Machine-learning estimates, not calculations

At the ML-r2SCAN+rVV10 level, a WSi2(001) (I4/mmm)/CuGaS2(101) (I-42d) stack (remark: this method failed a lab check: work of separation) shows a work of separation of 1.56 J/m².

According to ML-r2SCAN+rVV10, a Ca(110) (Fm-3m)/LaMg(100) (Pm-3m) stack has a work of separation of 1.12 J/m².

At the ML-r2SCAN+rVV10 level, a Ni3Ge(110) (Pm-3m)/GaAs(110) (F-43m) stack (remark: this method failed a lab check: work of separation) shows a work of separation of 2.79 J/m².

At the ML-r2SCAN+rVV10 level, the Mg(0001)/corundum-structured In2O3(0001) interface (remark: this method failed a lab check: a work of adhesion's change between two substrates) shows a work of separation of 2.1 J/m².

At the ML-r2SCAN+rVV10 level, a CdTe(100) (F-43m)/HfGeO4(001) (I41/a) stack shows a work of separation of 0.41 J/m².

At the ML-r2SCAN+rVV10 level, a MoTe2(0001) (P63/mmc)/LiC(011) (Immm) stack shows a work of separation of 0.31 J/m².

At the ML-r2SCAN+rVV10 level, a Cu2WS4(001) (I-42m)/Ag2BaS2(0001) (P-3m1) stack shows a work of separation of 0.48 J/m².

At the ML-r2SCAN+rVV10 level, a TaTe4(100) (P4/mcc)/Sr2Nb5O9(001) (P4/mmm) stack shows a work of separation of 1.11 J/m².

According to ML-r2SCAN+rVV10, Bi(0001) on In2O3(11−20) (corundum structure) (remark: this method failed a lab check: a work of adhesion's change between two substrates) has a work of separation of 0.52 J/m².

At the ML-r2SCAN+rVV10 level, P42/mnm RuO2(110) on P42/mnm MnF2(100) (remark: this method failed a lab check: work of separation) shows a work of separation of 0.85 J/m².

According to ML-r2SCAN+rVV10, P6/mmm SrAg5(0001) on Fm-3m Al(100) has a work of separation of 2.09 J/m².

At the ML-r2SCAN+rVV10 level, P63/mmc Zn(10-10) on Cmmm Ta5B6(010) shows a work of separation of 3.19 J/m².